Estimates for ideal, clean interfaces

compound	method	remark	interfacial work of separation [J/m²]
tetragonal PdHg(110) on tetragonal MgTa2O6(101)	estimated r²SCAN+rVV10	this method failed a lab check: work of separation	0.58
tetragonal Mn2Au(001) on monoclinic TaON(11-1)	estimated r²SCAN+rVV10	this method failed a lab check: work of separation	2.26
Fd-3m TiW(111) [bcc (111)] on R-3 CaSnF6(01-12)	estimated r²SCAN+rVV10	this method failed a lab check: work of separation	3.66
cubic TaIr3(100) on tetragonal TiGa3(112)	estimated r²SCAN+rVV10	-	4.58